Estimates, from a fitted model

# ML-estimated band gap [eV]; ML-estimated enthalpy of formation from the elements [eV per atom]; ML-estimated shear modulus [gigapascals]; ML-estimated Debye temperature [kelvin]
Cs3Te3ClO13 3.71 -1.3 16 226
Nb2Sc2Sr4GeO14 3.89 -3.3 80 525
Si0.08P0.92C 2.12 0.22 40 513
AgAsNiO4 2.80 -1.2 35 349
Ba0.2Al0.8Sb0.8Te0.2 1.25 -0.57 25 237
Li2GePdSe4 1.34 -0.74 15 220
Na6Zn0.6Cd0.4Se4 2.75 -1.2 14 237
Zn0.8Mg0.2S 3.85 -1.2 29 341
orthorhombic ZnTbCsS3 (#63) 3.27 -1.8 19 222
Mg0.14Mn0.86GeN2 2.77 -0.46 75 543
Hg3Ag2P2S9 2.45 -0.30 16 188
SrScI0.01Cl0.99O2 5.43 -3.5 46 400
CrBi2I1.98Br0.02O11 2.50 -0.9 22 235
Te0.2S0.8 2.00 -0.01 9 175
AgCeBaS3 2.10 -1.9 26 241
Sr4LiAs3O12 5.08 -2.5 39 394
NaFeSe2 0.82 -0.73 11 193
Sn0.985Ga0.015Se2 1.15 -0.42 18 180
Ti0.96Bi0.04O2 3.16 -3.2 90 669
Ba3Ge0.94Si0.06O 0.55 -1.5 21 207
Cd3GeCr8Se16 1.11 -0.68 28 240
NiW0.8Mo0.2O4 2.51 -1.9 69 439
In2Te2.85O0.15 0.96 -0.46 12 152
Mo3Nb7ErO28 3.01 -2.6 45 394
Mo5Nb3Rb4K3S26 1.74 -1.0 11 195
Zr0.6975Ti0.2325Se2 0.44 -1.4 22 218
Gd0.04VZn2Bi0.96O6 2.48 -1.9 33 325
AlNaCs2I6 3.80 -1.4 5.4 107
FeIn3Nb9O28 2.37 -2.6 70 479
Ba0.2Pb0.8S 1.29 -0.9 26 198
Rb2Pt0.25Mn0.75I6 1.45 -1.0 6.0 109
Mg2CoO6Te 3.04 -2.1 78 560